ML estimates (not calculations).

We ran ML-DFT (r2SCAN) on the (010) surface of La8NiRuIr2 (P2/m) and found that its work function is 2.6 eV.